Output of a DFT surrogate for materials that may not exist

With ML-r2SCAN meta-GGA, we obtain for Ta₄Al₇InNi₃₆ (#123) a total magnon bandwidth W_mag of 201 meV.
Calculations on the (100) surface of YAlPtO5 (Pbam) with ML-r2SCAN meta-GGA yield a predicted surface electronic gap of 1.5 eV.